Estimated by a model fitted to DFT

[ML-estimated r2SCAN+rVV10] F-43m CdTe(100) on R-3m CuAlO2(01-12): ideal work of separation (W_sep) = 0.41 J m-2
[ML-estimated r2SCAN+rVV10] Sm2O2S(0001) (P-3m1) grown on K2SnCl6(111) (Fm-3m): ideal work of separation (W_sep) = 0.58 J m-2
[ML-estimated r2SCAN+rVV10] MgSe2(100) (Pa-3) grown on Hg3S2Cl2(100) (I213): ideal work of separation (W_sep) = 0.97 J m-2
[ML-estimated r2SCAN+rVV10] P4/nmm LaCuOS(001) on P-3m1 CaZn2As2(10-11): ideal work of separation (W_sep) = 1.41 J m-2
[ML-estimated r2SCAN+rVV10] Zr5Ge3(10-10) (P63/mcm) grown on Co2MnGa(110) (Fm-3m): ideal work of separation (W_sep) = 3.82 J m-2
[ML-estimated r2SCAN+rVV10] Zn(0001) bonded to rutile-structured TiO2(101) (remark: this method failed a lab check: a work of adhesion's change between two substrates): separation work = 0.74 J m-2
[ML-estimated r2SCAN+rVV10] Rb2PtS2(001) (Immm) grown on ThOSe(001) (P4/nmm): ideal work of separation (W_sep) = 0.39 J m-2
[ML-estimated r2SCAN+rVV10] LaP(100) (Fm-3m) grown on SnF3(110) (Fm-3m): ideal work of separation (W_sep) = 0.76 J m-2
[ML-estimated r2SCAN+rVV10] ScBO3(10-14) (R-3c) grown on Ag2BaGeS4(001) (I-42m): ideal work of separation (W_sep) = 0.45 J m-2
[ML-estimated r2SCAN+rVV10] Al(111) (Fm-3m) grown on Ba3As14(010) (P21/c) (remark: this method failed a lab check: work of separation): ideal work of separation (W_sep) = 0.68 J m-2
[ML-estimated r2SCAN+rVV10] NdPt2(110) (Fd-3m) grown on InSb(110) (F-43m) (remark: this method failed a lab check: work of separation): ideal work of separation (W_sep) = 1.88 J m-2
[ML-estimated r2SCAN+rVV10] Co2MnAl(100) (Fm-3m) grown on TlCl(110) (Pm-3m) (remark: this method failed a lab check: work of separation): ideal work of separation (W_sep) = 1.03 J m-2
[ML-estimated r2SCAN+rVV10] P63/mcm Ti5Si3(10-10) on P-3m1 NiTe2(0001): ideal work of separation (W_sep) = 2.46 J m-2
[ML-estimated r2SCAN+rVV10] CoPt(100) (P4/mmm) grown on IrO2(110) (P42/mnm): ideal work of separation (W_sep) = 2.71 J m-2
[ML-estimated r2SCAN+rVV10] Ta2B(001) (I4/mcm) grown on ThO2(110) (Fm-3m) (remark: this method failed a lab check: work of separation): ideal work of separation (W_sep) = 1.4 J m-2
[ML-estimated r2SCAN+rVV10] Fm-3m Al(100) on Pnma SrNbO3(101): ideal work of separation (W_sep) = 1.94 J m-2
[ML-estimated r2SCAN+rVV10] ZrN(100) (Fm-3m) grown on BeO(10-10) (P63mc) (remark: this method failed a lab check: work of separation): ideal work of separation (W_sep) = 1 J m-2
[ML-estimated r2SCAN+rVV10] ScRh3(111) (Pm-3m) grown on PdCoO2(0001) (R-3m): ideal work of separation (W_sep) = 4.96 J m-2
[ML-estimated r2SCAN+rVV10] YSi2(001) (I41/amd) grown on PtSn(10-11) (P63/mmc): ideal work of separation (W_sep) = 2.8 J m-2
[ML-estimated r2SCAN+rVV10] Nb3Te4(10-10) (P63/m) grown on Ti3SiC2(0001) (P63/mmc): ideal work of separation (W_sep) = 2.52 J m-2
[ML-estimated r2SCAN+rVV10] Fm-3m ScB12(110) on Pnma GeSe(001) (remark: this method failed a lab check: work of separation): ideal work of separation (W_sep) = 1.32 J m-2
[ML-estimated r2SCAN+rVV10] Fe(110) (Im-3m) grown on HfZrO4(10-2) (P21) [ferroelectric hafnia (210)] (remark: this method failed a lab check: work of separation): ideal work of separation (W_sep) = 1.54 J m-2
[ML-estimated r2SCAN+rVV10] TiAl3(112) (I4/mmm) grown on Ni(100) (Fm-3m): ideal work of separation (W_sep) = 4.39 J m-2
[ML-estimated r2SCAN+rVV10] CaF2(111) (Fm-3m) grown on RuAl2(111) (Fddd): ideal work of separation (W_sep) = 0.57 J m-2
[ML-estimated r2SCAN+rVV10] TiP2S6(100) (Fdd2) grown on ZnO(11-20) (P63mc): ideal work of separation (W_sep) = 0.4 J m-2
[ML-estimated r2SCAN+rVV10] BaSe3(100) (P-421m) grown on BaTiF6(10-10) (R-3m): ideal work of separation (W_sep) = 0.37 J m-2
[ML-estimated r2SCAN+rVV10] IrGe(011) (Pnma) grown on Cd(0001) (P63/mmc): ideal work of separation (W_sep) = 1.61 J m-2
[ML-estimated r2SCAN+rVV10] P-6m2 ZrTe(10-10) on Fd-3m C(111) (remark: this method failed a lab check: work of separation): ideal work of separation (W_sep) = 2.19 J m-2
[ML-estimated r2SCAN+rVV10] FeCo(110) (Pm-3m) grown on Nb3Se4(11-20) (P63/m): ideal work of separation (W_sep) = 1.77 J m-2
[ML-estimated r2SCAN+rVV10] Pt2B(0001) (P63/mmc) grown on GaAs(111)B (F-43m) (remark: this method failed a lab check: work of separation): ideal work of separation (W_sep) = 2.57 J m-2
[ML-estimated r2SCAN+rVV10] CoGa(110) (Pm-3m) grown on Ni3S2(10-11) (R32): ideal work of separation (W_sep) = 1.97 J m-2
[ML-estimated r2SCAN+rVV10] HfN(100) (Fm-3m) grown on ZrTe(11-20) (P-6m2): ideal work of separation (W_sep) = 1.63 J m-2